# Surrogate-model predictions for known or invented materials

Rh(111) coating on Na2O(110)
functional: ML-r2SCAN+rVV10
remark: this method failed a lab check
work of separation: 1.24 J/m²

Co(0001) on MoN(0001) (δ-MoN structure)
functional: ML-r2SCAN+rVV10
remark: this method failed a lab check
work of separation: 3.54 J/m²

V(110) on LaAlO3(10−10) (rhombohedral perovskite structure)
functional: ML-r2SCAN+rVV10
remark: this method failed a lab check
work of separation: 2.11 J/m²

Ca(001) coating on LaB6(111)
functional: ML-r2SCAN+rVV10
remark: this method failed a lab check
work of separation: 1.38 J/m²

Ga(010) coating on Ta3N5(110)
functional: ML-r2SCAN+rVV10
remark: this method failed a lab check
work of separation: 1.22 J/m²

Ti(0001) coating on Al-ended Ti2AlN(0001)
functional: ML-r2SCAN+rVV10
remark: this method failed a lab check
work of separation: 3.83 J/m²

CoAl(110) coating on MgTiO3(0001)
functional: ML-r2SCAN+rVV10
remark: this method failed a lab check
work of separation: 0.83 J/m²

CoAl(110) coating on B-ended NbB2(0001)
functional: ML-r2SCAN+rVV10
remark: this method failed a lab check
work of separation: 3.96 J/m²

Cu(001) on Ga2O3(0001) (corundum structure)
functional: ML-r2SCAN+rVV10
remark: this method failed a lab check
work of separation: 1.38 J/m²

Au(111) coating on Ti2N(110)
functional: ML-r2SCAN+rVV10
remark: this method failed a lab check
work of separation: 3.36 J/m²

Nb(110) coating on Ni2B(112)
functional: ML-r2SCAN+rVV10
remark: this method failed a lab check
work of separation: 4.71 J/m²

Ir(111) on BaO(001) (rock salt structure)
functional: ML-r2SCAN+rVV10
remark: this method failed a lab check
work of separation: 1.04 J/m²